Values estimated by a neural network for real and hypothetical materials.

HfNbNi₂ (#2) was studied in ML-r2SCAN meta-GGA, where its maximum plasma frequency equals 3.21 eV. Within ML-r2SCAN meta-GGA, Cd₂Ga₃P₃Se₂ (#4) is found to have an Eg (r2SCAN, no SOC) of 1.55 eV.